Values estimated by a neural network (not first-principles results).

Calculations on Au vacancy diffusion in K2Al3As2P2Au (No. 166) (ion charge: 1, path: the easiest) with ML-r2SCAN+rVV10 on a learned potential's paths yield a migration barrier of 0.97 eV.